Calculated results with some random noise added

Sn migration by the interstitial mechanism in Al2O3 [C2/m] (θ-phase, charge 0) was studied in approximate r2SCAN, where its migration barrier (along [0 1 0]) equals 0.21 eV.
Within approximate r2SCAN, Ag interstitial with charge +2 in SnO2 (rutile, unpaired electrons: 1) is found to have an activation energy for migration (along [0 0 1]) of 0.66 eV.
Interstitial F immediately neighbouring one Fe atom in place of a host Ga atom in wurtzite GaN was studied in approximate HSE06 (remark: Fe_Ga–F_i(+1) can rearrange into a lower defect; Fe_Ga–F_i can rearrange into a lower defect; F_i can rearrange into a lower defect), where its association energy for Fe_Ga(0) + F_i(+1) → Fe_Ga–F_i(+1) equals -0.47 eV.
S on the Ge sublattice with the B_Ge substitutional defect as its nearest neighbour in germanium was studied in approximate HSE06, where its binding energy (positive if they attract) (between neutral defects) equals 0.29 eV.
The nearest-neighbour pair of one Ta atom in place of a host Zr atom and one H atom in an interstitial position in monoclinic ZrO2 was studied in approximate HSE06, where its thermodynamic 0/-1 level above the valence band equals 5.16 eV.
The gallium vacancy beside fluorine on the oxygen site in β-Ga2O3 was studied in approximate HSE06 (remark: the host may rearrange around v_Ga(-2); v_Ga can rearrange into a lower defect), where its reaction energy gain for F_O(+1) + v_Ga(-2) → F_O–v_Ga(-1) equals 2.43 eV.
Ge substituting for Al and Ga occupying one Al site on neighbouring sites in wurtzite AlN [P63mc] was studied in approximate HSE06, where its binding energy (positive if they attract) (Fermi level at the valence band's top) equals 0.44 eV.
Within approximate HSE06, a complex of Nb substituting for Hf and the Y-on-Hf substitution at nearest-neighbour separation in monoclinic HfO2 is found to have a neutral binding energy of 3.62 eV.
A complex of Ti substituting for Hf and a H atom at an interstitial site in zircon-type HfSiO4 was studied in approximate HSE06, where its binding energy (positive if they attract) (Ti_Hf(-1) + H_i(+1) → Ti_Hf–H_i(0)) equals 0.45 eV.
Within approximate HSE06, the Al_Zn-V_S pair in zinc-blende ZnS is found to have a ε(+3/+1) above the valence band maximum of 0.79 eV.
Within approximate HSE06, the Be-on-C substitution next to substitutional O on the C site in diamond (C) is found to have a ε(0/-1) above the valence band maximum of 2.57 eV.
Si on the N sublattice and a single O interstitial side by side in beta-Si3N4 [P63/m] was studied in approximate HSE06 (remark: Si_N–O_i can rearrange into a lower defect; the host may rearrange around O_i(-2)), where its binding energy (positive if they attract) (Si_N(+1) + O_i(-2) → Si_N–O_i(-1)) equals 3.85 eV.
Within approximate HSE06, a nearest-neighbor pair of a N atom occupying an O site and a Ca_La substitution in rhombohedral LaAlO3 is found to have a fixed-charge binding energy (q = +4) of 2.02 eV.
Within approximate HSE06, F on O moving with a neighbouring V_O in the +3 charge state in ZrSiO4 [I41/amd] (zircon-type) (remark: The r2SCAN search in 324 sites also met a path whose top is at only about 2.3 eV) is found to have a migration barrier (in all three dimensions) of 3.45 eV.
Within approximate HSE06, Y on the Hf sublattice directly beside one N atom in place of a host O atom in HfZrO4 [Pc] (an ordered alloy) is found to have an energy gain upon N_O(+1) + Y_Hf(-1) → N_O–Y_Hf(0) of 0.22 eV.
Within approximate r2SCAN, La_int(+3) in BN (zinc-blende) (remark: In r2SCAN a form with the displaced host atom further from the guest, or the host further rearranged, lies up to 1.0 eV below the lowest compact form) is found to have a hopping barrier for long-range diffusion (in all three dimensions) of 3.94 eV.
Within approximate HSE06, a Cu_Zn substitution next to a F_O substitution in wurtzite ZnO is found to have a pair binding energy (Cu_Zn(0) + F_O(+1) + e⁻ → Cu_Zn–F_O(0)) of 0.61 eV.
Within approximate HSE06, P on the Ge sublattice directly beside Si occupying one Ge site in α-quartz GeO2 (remark: P_Ge–Si_Ge(-1) has rearranged away from the named sites; the host may rearrange around P_Ge–Si_Ge(-1)) is found to have a +1/-1 level, VBM-referenced of 4.88 eV.
The Cl interstitial in the -1 charge state in MoS2 [P63/mmc] (bulk 2H) was studied in approximate r2SCAN (remark: r2SCAN's barrier changed by -0.26 eV from the smaller supercell to the larger, so it may not be converged in the cell's size), where its migration energy (within the (0 0 1) plane) equals 1.19 eV.
Substitutional arsenic on the tellurium sublattice paired with the cadmium vacancy in zinc-blende CdTe [F-43m] was studied in approximate HSE06 (remark: the host may rearrange around As_Te–v_Cd(-1); As_Te–v_Cd can rearrange into a lower defect), where its pair binding energy at total charge -1 equals -0.02 eV.
The N_O–V_O complex in the +1 charge state in Sc2O3 (bixbyite) was studied in approximate r2SCAN, where its rate-limiting migration barrier (in all three dimensions) equals 1.26 eV.
The nearest-neighbour configuration of the V_Si defect and substitutional F on the C site in 4H-SiC [P63mc] was studied in approximate HSE06 (remark: v_Si can rearrange into a lower defect), where its binding energy (positive if they attract) (F_C(+2) + v_Si(0) → F_C–v_Si(+2)) equals 4.1 eV.
The Ge_Si-Mg_Si pair in alpha-quartz SiO2 was studied in approximate HSE06, where its binding energy associated with Ge_Si(0) + Mg_Si(-1) → Ge_Si–Mg_Si(-1) equals 0.22 eV.
Within approximate HSE06, S_P–V_P pair in charge state +2 in InP (zinc-blende) (remark: The guest and the vacancy have formal charges of one sign, so they may repel, and be kept together only by the definition) is found to have a migration enthalpy (in all three dimensions) of 2.61 eV.
Within approximate HSE06, an As_B substitution paired with substitutional beryllium on the boron sublattice in cubic BAs [F-43m] is found to have a binding energy of the +1 complex of 0.34 eV.
Within approximate HSE06, the 1NN complex of substitutional P on the Si site with the Ga-on-Si substitution in diamond cubic Si [Fd-3m] is found to have an energy lowering upon pairing, Ga_Si(-1) + P_Si(+1) → Ga_Si–P_Si(0) of 0.47 eV.
Within approximate HSE06, the Ga-on-Sb substitution paired with Si on the Sb sublattice at nearest-neighbour distance in GaSb-I (remark: Ga_Sb(-1) may not be converged) is found to have an energy gain upon Ga_Sb(-1) + Si_Sb(-1) → Ga_Sb–Si_Sb(-2) of -0.46 eV.
Within approximate HSE06, N at an O site in MgO [Fm-3m] is found to have a +1/0 thermodynamic level (from VBM) of 1.22 eV.
The V_Se-H_i pair in zinc-blende ZnSe was studied in approximate HSE06, where its +1/-1 level relative to the VBM equals 1.7 eV.
A vacancy of Ca next to a vacancy of F in cubic CaF2 was studied in approximate HSE06 (remark: the host may rearrange around v_Ca–v_F(+2); a lower state of v_Ca–v_F(+2) may be missing; the host may rearrange around v_Ca–v_F(+1)), where its position of the +2/+1 level above the VBM equals 0.4 eV.
An extra, interstitial H atom beside a missing Sn atom in α-SnO was studied in approximate HSE06, where its neutral binding energy equals 2.53 eV.
Interstitially diffusing F in Ru [P63/mmc] (hcp) was studied in approximate r2SCAN, where its rate-limiting migration barrier (along [0 0 1]) equals 0.42 eV.